Surrogate-model predictions

We ran ML-r2SCAN on interstitial Re [+1] in ZrO2 (monoclinic) and found that its migration barrier is 3.05 eV.

When Pd migration by the interstitial mechanism in HfO2 (Pca21) (polar orthorhombic, charge 0) is calculated with ML-predicted HSE06, the kinetic barrier to long-range diffusion is 1.2 eV.

When vacancy-mediated Co_Si (V_Si partner) carrying total charge +1 in SiC (4H) is calculated with estimated r2SCAN, the migration barrier is 5.34 eV.

When mobile interstitial Mn in the +3 charge state in Sc2O3 (Ia-3) (bixbyite) is calculated with ML-r2SCAN, the migration enthalpy is 1.26 eV.